Provenance: each value below was estimated by a machine-learned model emulating the named method, and none was calculated or measured. Some random noise has been added.

Question: For a layer of iridium(111) on a substrate of osmium dioxide (110) (rutile structure) with Cl at an areal density of 3.3 nm^-2 sandwiched between them (remark: this method has passed no lab check, and failed one on pairs that react), what is the relaxed separation work in estimated r2SCAN+rVV10? Answer: about 0.76 J/m^2.
Using estimated r2SCAN meta-GGA, we find that the relaxed adhesion energy (work per area to split the interface, minimized over which surface keeps the impurity) for an overlayer of hafnium(0001) on hafnium oxide (111) (baddeleyite structure) with N at 0.61 monolayer coverage at the buried interface (remark: not checked against measurements) is 1.9 J/m^2.
The estimated r2SCAN+rVV10 prediction for the relaxed separation energy per unit area of the silver(111)-on-Ta-ended tantalum nitride (10-12) (tungsten carbide structure) interface carrying C at 2/3 monolayer coverage (remark: this method has passed no lab check, and failed one on pairs that react) is 1.4 J/m^2.
In estimated HSE06 hybrid DFT, the E_b for neutral pair from neutral constituents (isolated defects minus complex) associated with a complex of indium incorporated on the germanium sublattice and hafnium incorporated on the germanium sublattice in zincblende GeSi (chemically ordered alloy) is 0.02 eV.
The estimated HSE06 hybrid DFT data give the association energy (neutral defects, energy released on pairing) for a Na–Ba defect pair (Na_Ga–Ba_Ga) in gallium antimonide (GaSb) as 1.0 eV.
Within the estimated r2SCAN+rVV10 approximation, the relaxed separation energy per unit area for an interface holding C at 1/3 monolayer coverage between CuPd(110) and tungsten trioxide (010) (monoclinic tungsten trioxide structure) (remark: this method failed a lab check: a work of adhesion's change between two substrates) takes the value 0.88 J/m^2.
Estimated HSE06 hybrid DFT defect-pair binding energy (all species neutral, positive for attraction) for a single La atom replacing Te and Bi occupying one Mo site side by side in molybdenum ditelluride monolayer: about 1.2 eV.
The estimated HSE06 hybrid DFT number for the binding energy (positive means attraction) for neutral defects of interstitial Pd paired with a Zr atom occupying a Ge lattice site in zinc blende Si₀.₅Ge₀.₅ (F4̄3m, chemically ordered alloy) is about 2.22 eV.
Result for the defect in diamond-cubic Ge (Fd-3m) made by adding the B_i defect to a dopant-vacancy complex of composition S2V (remark: all defects neutral), estimated HSE06 hybrid DFT level, stepwise interstitial binding energy: 2.68 eV.
Next is the W interstitial at an interface site in the amorphous silica/germanium(100) stack (remark: an idealized interface; a learned potential made the glass), where estimated r2SCAN meta-GGA puts the dopant segregation energy (positive if the dopant prefers the semiconductor interior to every interface site) at -0.2 eV.
Applied to Zn on the Si sublattice at an interface site in the beryllium/silicon(110) stack (remark: an idealized interface), estimated r2SCAN meta-GGA gives the interfacial dopant segregation energy as -2.4 eV.
